A fitted model's guesses for materials that may not exist (not first-principles results)

[ML-r2SCAN+rVV10] Au2VSb (C2/m): predicted bandgap energy = 0.00 eV
[ML-r2SCAN meta-GGA] NiPtS2 (Pbam) (remark: without LO-TO splitting): highest-frequency Γ mode without LO–TO splitting = 433 cm^-1
[ML-r2SCAN+rVV10] Pt2Si(100) with an Al(111) overlayer (remark: this method failed a lab check): W_sep = 3.01 J/m2
[ML-DD-RSH-CAM with spin-orbit coupling] CdZn3S4 (Pmn21): predicted bandgap energy = 3.67 eV
[ML-r2SCAN+rVV10] BL Ta2PtS6 (remark: this method failed a lab check): work of separation W_sep = 0.342 J/m2
[ML-r2SCAN meta-GGA] Ir2CuB (Cmcm), paired B-on-Cu and Cu-on-B antisites, charge: 0: close anti-site pair energy = 2.07 eV
[ML-r2SCAN+rVV10] film of CaO2(001) on Lu2SiO5(10-1) (remark: this method failed a lab check): W_sep = 0.78 J/m2
[ML-r2SCAN+rVV10] SrTeSe2 (P21/m): enthalpy of formation = -1.15 eV atom⁻¹
[ML-r2SCAN+rVV10] Li2Ga2Te3S (C2): shear modulus = 16.5 GPa
[ML-r2SCAN meta-GGA] CaSrB6O8(OH)6·3H2O (P2/c): bulk modulus K = 54 GPa
[ML-r2SCAN meta-GGA] Co3Ga7 (Pbca): ħω_p = 2.06 eV
[an ML model of the study of adsorption in HSE06+D4 (starting from r2SCAN's structures)] Ca4ZnCdSi2 (P3m1), (11-20) slab: HSE06+D4 adsorption energy of hydrogen = -0.80 eV
[ML-r2SCAN+rVV10] Sr2Hf2Fe7Sb2Pt (P1): enthalpy of formation = -0.26 eV atom⁻¹
[ML-r2SCAN+rVV10] a-SiC2.708N0.458 (density 2.683 g/cm³) (remark: a learned potential made the glass): formation energy per atom = 0.26 eV atom⁻¹
[ML-r2SCAN meta-GGA] Mn2OBr2 (Fddd): effective hole mass = 2.98 mₑ
[ML-r2SCAN+rVV10] Im-3m W(110) on Pnma LaGaO3(110) (remark: this method failed a lab check): W_sep = 2.12 J/m2
[ML-r2SCAN+rVV10] a-Ti25.4Pb11.9O62.7 (remark: a learned potential made the glass): elastic modulus (E) = 72 GPa
[ML-r2SCAN meta-GGA] SrMg5Sn2 (Immm): enthalpy of formation = -0.30 eV atom⁻¹
[ML-r2SCAN with hybrid band edges] film of Zn0.6B0.4O1.2 on GaN (remark: a learned potential made the glass; this method failed a lab check): conduction band offset (Zn0.6B0.4O1.2 minus GaN) = 1.27 eV
[ML-HSE06 hybrid DFT] barium fluoride (Fm-3m), S substitutional on F (remark: further charges may be stable): transition level ε(1-/0) measured from the VBM = 4.81 eV
[ML-r2SCAN with HSE06 band edges] Al4B6O15 (R3), Cr substitutional on Al (remark: further charges may be stable): transition level ε(1-/0) measured from the VBM = 5.77 eV
[ML-r2SCAN+U+rVV10] Co(OH)Cl (P63mc): enthalpy of formation = -1.13 eV atom⁻¹
[ML-r2SCAN+rVV10] Ta2MnFeAs2Ru2 (P-62m): enthalpy of formation = -0.33 eV atom⁻¹
[ML-r2SCAN with HSE06's shift] amorphous Zr93Ti7 oxide (remark: a learned potential made the glass; this method failed a lab check): predicted Eg (Tauc) = 4.66 eV
[ML-r2SCAN+rVV10] film of PbZrO3(001) on LuNbO4(010) (remark: this method failed a lab check): W_sep = 1.36 J/m2
[ML-r2SCAN meta-GGA] ErGa2Mo8Se16S2 (R3m): effective hole mass = 5.2 mₑ
[ML-r2SCAN meta-GGA] Pd/GaAs(001) stack: interface energy per unit area = -1.26 J/m2
[ML-DFT (PBEsol)] ScV2Re2Si3 (C2), (001) slab: vacuum work function = 3.90 eV
[ML-r2SCAN+rVV10] TlRe3S4Br2 (P-1): me* = 2.28 mₑ
[ML-r2SCAN+rVV10 with HSE06 band edges] LiAgAl2S4 (I-4), Ca substitutional on Al, Δμ at the growth limit of lowest defect ΔHf (remark: further charges may be stable): defect formation enthalpy with the Fermi energy at midgap = 1.20 eV
[ML-r2SCAN+rVV10 with HSE06 band edges] Cmc21 Ca3Ti2O7(100) on Cmc21 ZrGeTe4(010): valence band lineup (Ca3Ti2O7 measured from ZrGeTe4) = -1.51 eV
[ML-r2SCAN+U] GeV2O4F2 (Pnma) (remark: without LO-TO splitting): highest-frequency Γ mode without LO–TO splitting = 834 cm^-1